Estimates, from a fitted model

# ML-estimated band gap [electron volts]; ML-estimated Debye temperature [K]
Gd1.85Nd0.15O3 is 5.46 370
K4Hf3Te14 is 0.92 160
CsCuMnSe2 is 2.21 190
Te4GaZnIn is 1.55 200
RbCu2Br3 is 3.75 140
ZnFeF5 is 3.86 420
BaLa1.84Sm0.16H2O5 is 4.86 320
Be4Sb3 is 0.66 350
Mn0.2Ni0.8Sb2O4 is 2.45 260
BiI0.78OBr0.22 is 1.73 150
NaLuTe2 is 2.30 190
KPS2 is 2.60 200
Al0.85In0.15As0.19Sb0.81 is 1.48 280
NbAgS2O7 is 3.01 330
RbSm3Te5 is 1.24 160
EuLi1.99Tl0.01SnSe4 is 1.99 210